Formula; Symmetry; Theory; Reflectance (650 nm) [%]
La2MgTe3; No. 139; ML-r2SCAN+rVV10; 21.7